Estimated by a model fitted to DFT

With estimated r²SCAN+rVV10, we obtain for monoclinic Nb2Se3(10-1) with a cubic MgAu(110) overlayer an interfacial work of separation of 0.89 J/m^2.